Learned estimates of DFT results for possibly hypothetical materials

the Zr$_3$Au–ZnSe(110) interface was studied in ML-r²SCAN, where its interface energy per unit area equals -0.27 J/m^2.

Within ML-RPBE, the (001) surface of Sr2Ni3 [P41212] is found to have a RPBE ΔE$_{ads}$(*N) of -0.14 eV.

PtNiS$_2$ [Pmmm, #47] was studied in ML-r2SCAN+rVV10, where its bulk elastic modulus equals 129 GPa.

In$_{0.3125}$Ga$_{0.6875}$As$_{0.1875}$Sb$_{0.8125}$/AlAs$_{0.8125}$Sb$_{0.1875}$ (substrate: In$_{0.375}$Al$_{0.625}$As(001)) was studied in ML-HSE06+SOC (remark: this method failed a lab check), where its conduction band lineup (AlAs$_{0.8125}$Sb$_{0.1875}$ measured from In$_{0.3125}$Ga$_{0.6875}$As$_{0.1875}$Sb$_{0.8125}$) equals 0.06 eV.

Within ML-r2SCAN with HSE06 band edges, bromine incorporated on the oxygen sublattice in BiP$_3$O$_9$ [C222$_1$, #20] (under the most favorable growth conditions for the defect) (remark: further charges may be stable) is found to have a ΔH$_f$ (E$_F$ = E$_{VBM}$ + E$_g$/2) of 1.76 eV.

A neutral S vacancy in Os2S3 [P21/c] (S-rich) was studied in ML-r²SCAN, where its defect formation enthalpy ΔH$_f$ equals 3.24 eV.

Within ML-HSE06+SOC, AlAs/Al$_{0.75}$Ga$_{0.25}$As$_{0.75}$P$_{0.25}$ (substrate: InP(001)) (remark: this method failed a lab check) is found to have a conduction band lineup (Al$_{0.75}$Ga$_{0.25}$As$_{0.75}$P$_{0.25}$ measured from AlAs) of -0.05 eV.

The (211) facet of SnFeScLi [F$\bar{4}$3m, #216] was studied in ML-r²SCAN, where its surface energy σ equals 1.17 J/m^2.

WZnSrBaO$_6$ [F$\bar{4}$3m, #216] was studied in ML-r²SCAN, where its high-frequency dielectric constant equals 4.51.

amorphous Pr$_{0.7}$Ga$_{0.3}$O$_{1.5}$ on a GaN substrate was studied in ML-r2SCAN with hybrid band edges (remark: a learned potential made the glass; this method failed a lab check; 4f levels left out), where its electron injection barrier equals 1.37 eV.

Within ML-r2SCAN with HSE06's shift, amorphous Si$_7$P$_{93}$ (remark: a learned potential made the glass; this method failed a lab check) is found to have a predicted optical band gap (Tauc) of 1.66 eV.

Ga$_4$Mg$_3$CaF$_{12}$ [I4/m, #87] was studied in ML-r2SCAN+rVV10, where its electron band mass equals 0.71 m_e.